These calculated values have been blurred a little, so none is exact

Crystal	Space group	Case	Functional	Association energy ((Hᵢ-Hᵢ)[2+] formed from Hᵢ[+] + Hᵢ[+], positive = bound) [eV]
bixbyite In₂O₃	Ia-3	defect pair of an interstitial H atom and an interstitial H atom	approximate HSE06	-0.43